Estimates for ideal, clean interfaces

Task: estimate the ML-estimated r²SCAN+rVV10 result for the orthorhombic V2B3 (010)/bcc Cr (100) interface.
Answer: W_sep 6.62 J/m²

Task: estimate the ML-estimated r²SCAN+rVV10 result for the hexagonal YSi2 (11-20)/trigonal AgScSe2 (0001) interface (remark: this method failed a lab check: work of separation).
Answer: W_sep 1.5 J/m²

Q: What does ML-estimated r²SCAN+rVV10 give for the orthorhombic inverse perovskite Sr3SiO (100)/monoclinic ScTaO4 (110) interface?
A: The W_sep is 1.42 J/m².

Task: estimate the ML-estimated r²SCAN+rVV10 result for the orthorhombic AlInN2 (110) [wurtzite (10-10)]/trigonal CaSb2O6 (10-11) interface.
Answer: W_sep 1.69 J/m²

Q: What does ML-estimated r²SCAN+rVV10 give for the CsCl-type PrMg (100)/FeB-type ZrGe (010) interface?
A: The W_sep is 2.27 J/m².

Q: What does ML-estimated r²SCAN+rVV10 give for C2/c Ta6S(001) on I4/m Ti5Te4(100)?
A: The W_sep is 1.84 J/m².

Q: What does ML-estimated r²SCAN+rVV10 give for the cubic NbO (100)/hexagonal Cd (0001) interface?
A: The W_sep is 1.98 J/m².

Task: estimate the ML-estimated r²SCAN+rVV10 result for P6/mmm HfB2(0001) on Fd-3m LaMg2(111).
Answer: W_sep 4.47 J/m²

Q: What does ML-estimated r²SCAN+rVV10 give for the cubic NbN (100)/cubic SnTe (100) interface (remark: this method failed a lab check: work of separation)?
A: The W_sep is 1.27 J/m².

Task: estimate the ML-estimated r²SCAN+rVV10 result for Sr-ended SrSnO3 (010) (orthorhombic perovskite structure) with a Cd (0001) overlayer (remark: this method failed a lab check: a work of adhesion's change between two substrates).
Answer: W_sep 0.68 J/m²

Q: What does ML-estimated r²SCAN+rVV10 give for Pm-3m YPd3(111) on Fm-3m PbS(100) (remark: this method failed a lab check: work of separation)?
A: The W_sep is 1.68 J/m².

Task: estimate the ML-estimated r²SCAN+rVV10 result for the cubic ZnTe (110)/rhombohedral KDyS2 (10-14) interface.
Answer: W_sep 0.39 J/m²

Task: estimate the ML-estimated r²SCAN+rVV10 result for the rhombohedral RbDyS2 (10-14)/hexagonal WSe2 (0001) interface.
Answer: W_sep 0.37 J/m²

Task: estimate the ML-estimated r²SCAN+rVV10 result for the tetragonal Zr2Ni (110)/orthorhombic Sr2Si (100) interface (remark: this method failed a lab check: work of separation).
Answer: W_sep 1.84 J/m²

Task: estimate the ML-estimated r²SCAN+rVV10 result for Fd-3m C(100) on P4/nmm BiOCl(001).
Answer: W_sep 0.44 J/m²

Q: What does ML-estimated r²SCAN+rVV10 give for the A15 Nb3Au (100)/t-HfO2 (100) interface (remark: this method failed a lab check: work of separation)?
A: The W_sep is 2.74 J/m².